Machine-learning estimates, not calculations

W2B (101) with a Ta5B6 (010) overlayer / surrogate r²SCAN+rVV10 / ideal work of separation: 5.9 J/m^2
CaTiO3 (100) with a ScAuSn (110) overlayer / surrogate r²SCAN+rVV10 / ideal work of separation: 1.42 J/m^2